HfTi2GeN [P21]
functional: ML-r²SCAN
interband ε2 (1 eV): 31.2